Estimates, from a fitted model

Table. ML-estimated fundamental band gap [electron-volts].
Al₀.₈₅In₀.₁₅P: 2.42
Co3RhSe6: 0.32
Bi₂Se₀.₀₆S₂.₉₄: 1.22
K₂TaCu₂S₄: 2.62
Al₀.₉₅B₀.₀₅HO₂: 7.59
Eu0.1Gd0.9N: 1.29
Ag₂.₄Co₀.₆Te₂Au: 0.44
BaAlGaS₄: 4.27
Cs2SnI3.5Cl2.5: 1.91
CuGa₀.₈₁Cr₀.₁₉O₂: 2.74
Bi0.6Al0.4ZnO5As: 3.49
Pb3S4: 1.18
K₂BaNb₂O₇: 3.36
Ba₃Cl₃BiS₃: 2.19
KErHgSe3 [Cmcm]: 2.35
In0.8Al0.2N: 1.63
Bi₁.₅Sb₀.₅Te₁.₅Se₁.₅: 0.22
CsYSnSe₃S: 2.12
CsPr2Ag3Se5: 1.71
Na₂Mo₀.₀₅W₀.₉₅O₄: 4.81
In₁.₅₈₂₄Ga₀.₁₃₇₆Bi₀.₂₆S₃: 1.89
BaCdGeO₄: 3.87
La2FePtO6: 1.25
Ba₂SiTe₂Se₂: 2.13